Machine-learning estimates, not calculations

[ML-predicted r2SCAN] 4H-SiC, diffusion of silicon-site arsenic via silicon vacancies, charge state +2: migration barrier = 6.02 eV
[surrogate r2SCAN] zinc-blende GaP, W_{i} migration, charge state +4: migration barrier = 1.93 eV
[estimated HSE06] HfO2 (space group Pca21), Cr migration by the interstitial mechanism, polar orthorhombic, charge +1: migration barrier = 2.72 eV
[estimated r2SCAN] α-quartz GeO2, Mn_{i} migration, charge state +4: migration barrier = 0.82 eV
[ML-predicted HSE06] bixbyite Sc2O3, Pd_{i} migration, charge state +2: migration barrier = 1.94 eV
[ML-predicted r2SCAN] YOF (space group R-3m), Zr migration by the interstitial mechanism, rhombohedral, charge +2: migration barrier = 1.82 eV
[ML-HSE06] CaF2 (space group Fm-3m), Ta migration by the interstitial mechanism, fluorite-type, charge +5: migration barrier = 3.17 eV
[ML-HSE06] diamond-cubic Si, Sn_{i} migration, charge state -1: migration barrier = 0.95 eV
[ML-r2SCAN] zinc-blende CdTe, Ti_{i} migration, charge state 0: migration barrier = 0.89 eV
[ML-r2SCAN] zinc-blende GaAs, diffusion of arsenic-site tellurium via arsenic vacancies, charge state -4: migration barrier = 3.26 eV
[estimated r2SCAN] rock-salt TiN, diffusion of nitrogen-site aluminum via nitrogen vacancies: migration barrier = 4.02 eV
[ML-estimated r2SCAN] YF3 (space group Pnma), N migration by the interstitial mechanism, orthorhombic, charge -1: migration barrier = 0.8 eV
[ML-r2SCAN] Au (space group Fm-3m), Lu migration by the vacancy mechanism, fcc, on Au's site, paired with a vacancy of Au: migration barrier = 0.89 eV
[surrogate r2SCAN] tetragonal SnO, Mn_{i} migration, charge state +1: migration barrier = 0.65 eV
[surrogate r2SCAN] rock-salt TiC, diffusion of carbon-site gold via carbon vacancies: migration barrier = 4.89 eV
[estimated HSE06] cuprite Cu2O, B_{i} migration, charge state +3: migration barrier = 1.06 eV